Estimated by a model fitted to DFT

When NaMgF3(001) (Pnma) on an AlAs(100) (F-43m) substrate is calculated with ML-estimated r²SCAN+rVV10, the interfacial work of separation is 0.75 J/m². When Cu2GeTe3(010) (Imm2) on a PdCoO2(01-15) (R-3m) substrate is calculated with ML-estimated r²SCAN+rVV10, the interfacial work of separation is 1.44 J/m². When TaB(111) (Cmcm) on a PtCoO2(01-12) (R-3m) substrate is calculated with ML-estimated r²SCAN+rVV10, the interfacial work of separation is 3.28 J/m². When Fm-3m Ni(111) on R-3c InF3(01-12) is calculated with ML-estimated r²SCAN+rVV10 (remark: this method failed a lab check: work of separation), the interfacial work of separation is 0.97 J/m². We ran ML-estimated r²SCAN+rVV10 on Re(10-10) (P6_3/mmc) on a TaSb2(001) (C2/m) substrate and found that its interfacial work of separation is 4 J/m². We ran ML-estimated r²SCAN+rVV10 on P4/mmm Ba2Nb5O9(001) on Cmcm ZrGe2(010) and found that its interfacial work of separation is 1.76 J/m². We ran ML-estimated r²SCAN+rVV10 on NbTe2(10-1) (C2/m) on a Sb2Te(0001) (P-3m1) substrate and found that its interfacial work of separation is 0.24 J/m². We ran ML-estimated r²SCAN+rVV10 on ZrSi2(010) (Cmcm) on a Pt6Si5(001) (P2_1/m) substrate and found that its interfacial work of separation is 3.49 J/m². When Al2O3(0001) (R-3c) on a RuGa2(001) (Fddd) substrate is calculated with ML-estimated r²SCAN+rVV10, the interfacial work of separation is 1.52 J/m². We ran ML-estimated r²SCAN+rVV10 on FeNi3(111) (Pm-3m) on an Ag2F(10-10) (P-3m1) substrate and found that its interfacial work of separation is 2.02 J/m². When Ga(010) on VN(001) is calculated with ML-estimated r²SCAN+rVV10 (remark: this method has passed no lab check, and failed one on pairs that react), the interfacial work of separation is 1.34 J/m². When Sr(001) on NiSi2(110) is calculated with ML-estimated r²SCAN+rVV10 (remark: this method has passed no lab check, and failed one on pairs that react), the interfacial work of separation is 1.94 J/m². We ran ML-estimated r²SCAN+rVV10 on FeAs2(001) (Pnnm) on an InVO4(011) (Cmcm) substrate and found that its interfacial work of separation is 1.44 J/m². When HfIr3(111) (Pm-3m) on a Ba5Nb4O15(0001) (P-3m1) substrate is calculated with ML-estimated r²SCAN+rVV10 (remark: this method failed a lab check: work of separation), the interfacial work of separation is 1.44 J/m². We ran ML-estimated r²SCAN+rVV10 on CoGa3(001) (P4_2/mnm) on a Ni3Se2(10-11) (R32) substrate and found that its interfacial work of separation is 1.92 J/m². We ran ML-estimated r²SCAN+rVV10 on Nb(110) (Im-3m) on a ScTaO4(010) (P2/c) substrate (remark: this method failed a lab check: work of separation) and found that its interfacial work of separation is 1.82 J/m². When Ni3Ge(110) (Pm-3m) on a Zr2Si(101) (I4/mcm) substrate is calculated with ML-estimated r²SCAN+rVV10, the interfacial work of separation is 4.54 J/m². We ran ML-estimated r²SCAN+rVV10 on ZrSi(111) (Cmcm) on a Zr2Si(101) (I4/mcm) substrate and found that its interfacial work of separation is 3.6 J/m². We ran ML-estimated r²SCAN+rVV10 on P4/mcc NbTe4(110) on P42/mnm Ti2N(111) and found that its interfacial work of separation is 2.61 J/m². When Cu(110) (Fm-3m) on a RbLuO2(10-14) (R-3m) substrate is calculated with ML-estimated r²SCAN+rVV10 (remark: this method failed a lab check: work of separation), the interfacial work of separation is 0.82 J/m². We ran ML-estimated r²SCAN+rVV10 on NiSb2(010) (Pnnm) on a LaYO3(110) (Pnma) substrate (remark: this method failed a lab check: work of separation) and found that its interfacial work of separation is 0.81 J/m². We ran ML-estimated r²SCAN+rVV10 on NdPt2(110) (Fd-3m) on a LaMg(110) (Pm-3m) substrate and found that its interfacial work of separation is 2.77 J/m². When Ir3Ge7(110) (Im-3m) on a MgSc2S4(110) (Fd-3m) substrate is calculated with ML-estimated r²SCAN+rVV10 (remark: this method failed a lab check: work of separation), the interfacial work of separation is 1.03 J/m². We ran ML-estimated r²SCAN+rVV10 on LaPd3(111) (Pm-3m) on a Ni(100) (Fm-3m) substrate and found that its interfacial work of separation is 3.2 J/m².